Estimated by a model fitted to DFT

Im-3m Fe(111) on I4/mmm Sm2O2Te(101)
functional: surrogate r²SCAN+rVV10
remark: this method failed a lab check: work of separation
work of separation (WoS): 1.83 J/m^2

P6/mmm VB2(10-11) on R-3m PtTe(0001)
functional: surrogate r²SCAN+rVV10
work of separation (WoS): 0.97 J/m^2